ML-r2SCAN+U predicts that trigonal Ni3NbO6 [P-3m1] has a shear modulus of 58 GPa. ML-DFT (PBEsol) gives MgPoO3 [Pnma] a shear modulus of 68 GPa.